# Values estimated by a neural network for possibly hypothetical materials

Ti3Cu4 on 6H-SiC(0001)
functional: ML-r2SCAN with HSE06 band edges
remark: this method failed a lab check
Schottky barrier to the conduction band: 0.94 eV

non-crystalline 87TiO₂-13HfO₂ (mol%)
functional: ML-r2SCAN+rVV10
remark: a learned potential made the glass
Young's modulus E: 128 GPa

NaTa₀.₇₅Sb₀.₂₅O₃/NaNbO₃ heterostructure, pseudomorphic on La₀.₅Y₀.₅AlO₃(001)
functional: an ML model of a dielectric-dependent hybrid + spin-orbit coupling
remark: this method failed a lab check
conduction band offset ΔE_c (positive if lower in NaTa₀.₇₅Sb₀.₂₅O₃): -0.98 eV

non-crystalline 69.5SiO₂-18.9La₂O₃-8.5TiO₂-3Y₂O₃ (mol%)
functional: ML-DFT-r2SCAN
remark: a learned potential made the glass
predicted band gap including tail states: 3.74 eV